CdBa3O4 [I4/mcm] was studied in ML-r²SCAN+rVV10, where its ΔHf equals -2.4 eV per atom.